Estimated by a model fitted to DFT

formula	symmetry	case	theory	remark	result
monoclinic HfO2	P21/c	C at a site normally held by O directly beside the W_Hf substitutional defect	ML-estimated HSE06	shallow levels aren't counted	0/-1 level relative to the VBM 3.77 eV
orthorhombic Si2N2O	-	C on N's site next to Ti on Si's site	ML-HSE06	shallow levels aren't counted	-1/-2 thermodynamic level (from VBM) 5.68 eV
zinc-blende GaAs	-	As vacancy beside As replacing a Ga atom	surrogate HSE06	shallow levels aren't counted	transition level above valence band (0/-1) 0.93 eV
α-quartz SiO2	-	1NN complex of a single Ca atom replacing Si with Ge on the Si sublattice	ML-predicted HSE06	shallow levels aren't counted	(-1/-2) level measured from the valence band maximum 3.2 eV
α-Al2O3	-	Hf_Al-In_Al pair	estimated HSE06	shallow levels aren't counted	+1/-1 level relative to the VBM 6.41 eV
4H-SiC	-	nearest-neighbor pair of a Mn_i interstitial and P in place of one Si atom	surrogate HSE06	shallow levels aren't counted	transition level for +3/+2 relative to the VBM 0.41 eV
silicon	-	complex of a single Bi atom replacing Si and Pd on the Si sublattice at nearest-neighbour separation	ML-predicted HSE06	shallow levels aren't counted	thermodynamic 0/-1 level above the valence band 0.88 eV
HfZrO4	Pc	single Sc atom replacing Hf and the Mn_i defect side by side, an ordered alloy	ML-estimated HSE06	shallow levels aren't counted	transition level for -2/-3 relative to the VBM 5.51 eV
zinc-blende ZnS	-	single C atom replacing S in the first coordination shell of Y on the Zn sublattice	estimated HSE06	shallow levels aren't counted	transition level above valence band (0/-1) 1.25 eV
InGaZnO4	P2/m	Si occupying one In site with one O atom in an interstitial position as its nearest neighbour, an ordered alloy	ML-estimated HSE06	shallow levels aren't counted	transition level for +1/-1 relative to the VBM 2.4 eV
quartz-type GeO2	-	one Te atom in place of a host O atom next to K substituting for Ge	estimated HSE06	shallow levels aren't counted	-2/-3 level, VBM-referenced 4.37 eV
rutile SnO2	P42/mnm	Ag replacing a Sn atom next to a V_Sn vacancy	ML-HSE06	shallow levels aren't counted	ε(+2/+1) − E_V 0.04 eV
hexagonal La2O3	P-3m1	complex of a carbon atom occupying a lanthanum site and scandium replacing a lanthanum atom	surrogate HSE06	shallow levels aren't counted	thermodynamic charge transition level (-3/-5) from the valence band 4.38 eV
wurtzite ZnO	P63mc	substitutional P on the O site adjacent to the Li interstitial	surrogate HSE06	shallow levels aren't counted	+1/0 level relative to the VBM 0.98 eV
β-Ga2O3	-	single K atom replacing Ga next to Mg occupying one Ga site	surrogate HSE06	shallow levels aren't counted	E(+1/0) − E_VBM 0.83 eV
rock-salt MgO	-	1NN complex of P occupying one Mg site with the B_Mg substitutional defect	ML-predicted HSE06	shallow levels aren't counted	ε(0/-1) above the valence band maximum 5.3 eV
bixbyite In2O3	-	lithium interstitial beside lithium on the indium site	ML-predicted HSE06	shallow levels aren't counted	transition level above valence band (+1/0) 0.66 eV
rhombohedral LaAlO3	R-3c	Si-on-La substitution paired with interstitial Li at nearest-neighbour distance	estimated HSE06	shallow levels aren't counted	+2/0 thermodynamic level (from VBM) 4.4 eV
α-SnO	P4/nmm	As occupying one Sn site in the first coordination shell of the F-on-O substitution	ML-estimated HSE06	shallow levels aren't counted	(+2/0) level measured from the valence band maximum 0.19 eV
2H-AlN	-	one Ni atom in an interstitial position in the first coordination shell of Zr occupying one Al site	surrogate HSE06	shallow levels aren't counted	0/-1 level, VBM-referenced 5.01 eV
2H-WSe2	P63/mmc	Lu on W's site next to interstitial O	surrogate HSE06	shallow levels aren't counted	(0/-1) level measured from the valence band maximum 0.41 eV
zinc-blende GaP	F-43m	phosphorus vacancy paired with an extra, interstitial gallium atom	ML-estimated HSE06	shallow levels aren't counted	(+1/0) level measured from the valence band maximum 0.85 eV
monoclinic ZrO2	-	nearest-neighbor pair of an extra, interstitial Co atom and Ba in place of one Zr atom	ML-estimated HSE06	shallow levels aren't counted	ε(-1/-2) above the valence band maximum 4.33 eV
zinc-blende SiGe	F-43m	F_i interstitial beside Sn replacing a Si atom, an ordered alloy	ML-HSE06	shallow levels aren't counted	transition level for +1/-1 relative to the VBM 0.34 eV
diamond	-	B on C's site next to Zn on C's site	surrogate HSE06	shallow levels aren't counted	transition level above valence band (+1/0) 0.58 eV
2H-MoS2	P63/mmc	N_S substitution paired with Si in place of one Mo atom	ML-HSE06	shallow levels aren't counted	transition level for -1/-2 relative to the VBM 0.92 eV
wurtzite GaN	-	nearest-neighbor pair of the Ga vacancy and Y substituting for Ga	ML-HSE06	shallow levels aren't counted	transition level above valence band (-2/-3) 2.21 eV
Ge-I	-	As occupying one Ge site as a nearest neighbour of Cl at a site normally held by Ge	surrogate HSE06	shallow levels aren't counted	+2/+1 level, VBM-referenced 0.31 eV